| Compound | Symmetry | Theory | Result |
|---|---|---|---|
| BaTeGe3O9 | P-6c2 | ML-r2SCAN meta-GGA | electronic permittivity 3.4 |
| Cu<sub>8</sub>Fe<sub>2</sub>O<sub>21</sub>Ta<sub>4</sub> | C2, No. 5 | ML-HSE06 hybrid DFT | electronic permittivity 5.0 |
| AlCuOS | P3c1, No. 158 | ML-r2SCAN meta-GGA | electronic permittivity 5.6 |
| Sr6LaGdInBO12 | R-3c | ML-HSE06 hybrid DFT | electronic permittivity 3.5 |
| MgZr<sub>2</sub>O<sub>10</sub>P<sub>2</sub> | P2<sub>1</sub>/c, No. 14 | ML-HSE06 hybrid DFT | electronic permittivity 3.1 |
| Ba<sub>2</sub>GeSe<sub>4</sub> | Pnma, No. 62 | ML-HSE06 hybrid DFT | electronic permittivity 5.5 |
| Ru<sub>3</sub>Cr<sub>10</sub>NaFrO<sub>22</sub> | P2<sub>1</sub>/m, No. 11 | ML-HSE06 hybrid DFT | electronic permittivity 5.4 |
| SnF<sub>2</sub> | P2<sub>1</sub>2<sub>1</sub>2<sub>1</sub>, No. 19 | ML-r2SCAN meta-GGA | electronic permittivity 3.2 |
| Cs<sub>7</sub>Ge<sub>3</sub>I<sub>2</sub>Br<sub>11</sub> | I4/mcm, No. 140 | ML-HSE06 hybrid DFT | electronic permittivity 3.7 |
| Ge<sub>2</sub>As<sub>2</sub>Se<sub>6</sub> | Pc, No. 7 | ML-r2SCAN and r2SCAN+rVV10 | electronic permittivity 8 |
| AgLiGe<sub>2</sub>Se<sub>4</sub> | Cmce, No. 64 | ML-r2SCAN and HSE06 | electronic permittivity 6.8 |
| Y<sub>4</sub>SrSi<sub>3</sub>O<sub>13</sub> | P6<sub>3</sub>, No. 173 | ML-HSE06 hybrid DFT | electronic permittivity 3.3 |
| Cs<sub>10</sub>Si<sub>4</sub>Te<sub>3</sub> | P-42m, No. 111 | ML-HSE06 hybrid DFT | electronic permittivity 4.3 |
| Ta2MoO6 | P42/mnm | ML-r2SCAN+U and HSE06 | electronic permittivity 6.9 |
| NbLu<sub>3</sub>O<sub>7</sub> | P-1, No. 2 | ML-r2SCAN meta-GGA | electronic permittivity 4.6 |
| CrCoO<sub>4</sub> | Pnma, No. 62 | ML-r2SCAN+U | electronic permittivity 5.2 |
| CrO<sub>3</sub> | Cmcm, No. 63 | ML-r2SCAN meta-GGA | electronic permittivity 4.5 |
| Pt<sub>2</sub>Lu<sub>8</sub>Sr<sub>9</sub>O<sub>15</sub>F<sub>20</sub> | I4/mmm, No. 139 | ML-HSE06 hybrid DFT | electronic permittivity 3.1 |
| AlGaSrTe<sub>4</sub> | P4/nbm, No. 125 | ML-r2SCAN and r2SCAN+rVV10 | electronic permittivity 7.3 |
| Ga<sub>3</sub>Na<sub>3</sub>Fr<sub>2</sub>Te<sub>3</sub>Se<sub>6</sub> | P-1, No. 2 | ML-r2SCAN meta-GGA | electronic permittivity by r2SCAN 5.4 |
| Bi<sub>3</sub>SnLi<sub>3</sub>Te<sub>4</sub>S<sub>4</sub> | R-3m, No. 166 | ML-r2SCAN meta-GGA | electronic permittivity 13 |
| Mg<sub>2</sub>PSe | P-1, No. 2 | ML-HSE06 hybrid DFT | electronic permittivity 6.6 |
| CsAcZnSe3 | Cmcm | ML-HSE06 hybrid DFT | electronic permittivity 4.6 |
| MoNa<sub>2</sub>O<sub>4</sub> | Cmcm, No. 63 | ML-HSE06 hybrid DFT | electronic permittivity 2.6 |
| MoAg<sub>3</sub>Ta<sub>9</sub>Y<sub>2</sub>O<sub>30</sub> | P-1, No. 2 | ML-r2SCANh | electronic permittivity 4.8 |
| Li<sub>3</sub>Zr<sub>2</sub>Ta<sub>3</sub>Ga<sub>3</sub>Sb<sub>2</sub>Ir<sub>5</sub> | R3, No. 146 | ML-HSE06 hybrid DFT | electronic permittivity 16 |
| YCa<sub>2</sub>SrB<sub>3</sub>O<sub>9</sub> | Pc, No. 7 | ML-HSE06 hybrid DFT | electronic permittivity 2.9 |
| Ca<sub>2</sub>Sr<sub>2</sub>Ba<sub>2</sub>RbH<sub>5</sub>Se<sub>4</sub> | I4/mmm, No. 139 | ML-r2SCAN meta-GGA | electronic permittivity by r2SCAN 4.3 |
| Al2Cd2Sb2TeSe | R3m | ML-HSE06 hybrid DFT | electronic permittivity 8 |
| In<sub>2</sub>AsCrO<sub>6</sub> | R3, No. 146 | ML-r2SCAN+U and HSE06 | electronic permittivity 4.6 |
| Na2HfSnTe4 | P2/c | ML-r2SCAN meta-GGA | electronic permittivity by r2SCAN 11 |
| PbHg<sub>3</sub>MgF<sub>10</sub> | P-6, No. 174 | ML-r2SCAN meta-GGA | electronic permittivity by r2SCAN 3.3 |